Surrogate-model predictions for real and hypothetical materials:

Cu2ZnSnSe4 in I-4, #82, Nb atom occupying a Sn lattice site (Nb_{Sn}) by ML-r2SCAN with HSE06 band edges (remark: further charges may be stable) => transition level ε(+/0) measured from the VBM 0.55 eV
MoTe2 in P-6m2, #187, I atom occupying a Te lattice site (I_{Te}) by ML-HSE06 hybrid DFT (remark: further charges may be stable) => transition level ε(+/0) measured from the VBM 1.02 eV
Sc2GaN3 in C2/c, Mg on Sc's site by ML-DD-RSH-CAM (remark: further charges may be stable) => transition level ε(+/0) measured from the VBM 0.01 eV
Au3SnP7 in P21/m, #11, N atom occupying a P lattice site (N_{P}) by ML-HSE06 hybrid DFT (remark: further charges may be stable) => transition level ε(+/0) measured from the VBM 0.01 eV
Pt2O2(SeO4) in Ccce, #68, O self-interstitial (O_{i}) by ML-r2SCAN with HSE06 band edges (remark: further charges may be stable) => transition level ε(+/0) measured from the VBM 0.52 eV
Sc2(CN2)3 in R-3c, #167, P atom occupying a N lattice site (P_{N}) by ML-r2SCAN with HSE06 band edges (remark: further charges may be stable) => transition level ε(+/0) measured from the VBM 1.38 eV
InGa2N3 in Cmc21, #36, Sn atom occupying an In lattice site (Sn_{In}) by ML-r2SCAN with HSE06 band edges (remark: further charges may be stable) => transition level ε(+/0) measured from the VBM 2.16 eV
MoS2 in R3m, #160, I atom occupying a S lattice site (I_{S}) by ML-HSE06 hybrid DFT (remark: further charges may be stable) => transition level ε(+/0) measured from the VBM 1.16 eV
Cu2GeS3 in Cc, Ge on Cu's site by ML-HSE06 hybrid DFT (remark: further charges may be stable) => transition level ε(+/0) measured from the VBM 1.12 eV
Ca2ZrTiSi2O10 in P-1, #2, Co atom occupying a Ca lattice site (Co_{Ca}) by ML-r2SCAN with HSE06 band edges (remark: further charges may be stable) => transition level ε(+/0) measured from the VBM 1.87 eV
BaMgBiF in P4/nmm, S on Bi's site by ML-HSE06 hybrid DFT (remark: further charges may be stable) => transition level ε(+/0) measured from the VBM 1.49 eV
Al5Ga15As4C12 in I4/mmm, #139, C-on-Al antisite (C_{Al}) by ML-r2SCAN with HSE06 band edges (remark: further charges may be stable) => transition level ε(+/0) measured from the VBM 0.81 eV